Neural-network predictions for real and hypothetical materials.

ML-r²SCAN+U run on CeTiFe11RuO22 (R3) finished: logarithmic derivative of the magnetic moment with respect to volume = 0.16
ML-r²SCAN run on CoHf3S6 (P6322) finished: logarithmic derivative of the magnetic moment with respect to volume = 0.55